Compound; Symmetry; System; Functional; Remark; Result
francium silver hydride FrAgH2; Fd-3m, cubic; -; ML-HSEsol; -; predicted band gap 3.1 eV
C14H15BrN4O; P-1; -; ML-r2SCAN+rVV10; -; electron effective mass m* 7 m_e
junction between β-Al2O3 and β-(AlxGa1−x)2O3 (x = 0.125) on β-Al0.25Ga1.75O3(010); -; -; an ML model of a dielectric-dependent hybrid + spin-orbit coupling; this method failed a lab check; ΔEv (β-Al2O3 relative to β-Al0.25Ga1.75O3) -0.2 eV
scandium palladium oxide ScPd2O4; P-1, triclinic; (001) facet; ML-DFT (r2SCAN); -; work function Φ 5.7 eV
ML SnSe2/AuAl2(111) interface; -; -; ML-r2SCAN+rVV10 with HSE06 band edges; this method failed a lab check; n-type Schottky barrier 0.1 eV
interface between W3Ti and a-ZrO2, with 2 O/nm² at the interface; -; -; ML-DFT (r2SCAN); a learned potential made the glass; unrelaxed W_sep 3.7 J m-2
Sr3In6Sn2Te6Ru4Se14; P-1, triclinic; -; ML-hybrid DFT (HSE06); -; predicted band gap 1.1 eV
Zr2TeSe3; P2_1/m, monoclinic; -; ML-r2SCAN+rVV10; -; heat of formation -1.4 eV/atom
SrP; R-3c; -; ML-r2SCAN+rVV10; -; predicted band gap 0.9 eV
intermetallic Cu3Bi; P-1, triclinic; migration of the Cu interstitial, path: the easiest; ML-r2SCAN on a learned potential's paths; -; activation energy for migration 0.1 eV
junction between AlAs1−xSbx (x = 0.5) and CdS on InP(001); -; -; ML-HSE06 + spin-orbit coupling; this method failed a lab check; ΔEv (AlAs0.5Sb0.5 relative to CdS) 1.5 eV
Be4Te3Se; P-4m2, tetragonal; C on the Se site (CSe); ML-r2SCAN with HSE06 band edges; further charges may be stable; charge-state transition level (0/-) referenced to the VBM 0.3 eV
cadmium tin fluoride CdSnF6; R-3, rhombohedral; -; ML-DFT (r2SCAN); -; heat of formation -2.6 eV/atom
interface between RuIr and a-Al2O3; -; -; ML-DFT (r2SCAN); "a learned potential made the glass; this method failed a lab check"; Φm,eff 4.7 eV
silver nickel rhodium oxide Ag3Ni2RhO6; C2/m, monoclinic; -; ML-DFT (r2SCAN); -; heat of formation -0.8 eV/atom
MgAl2SiC3; Pmmn, orthorhombic; -; ML-DFT (r2SCAN); -; incompressibility 168 GPa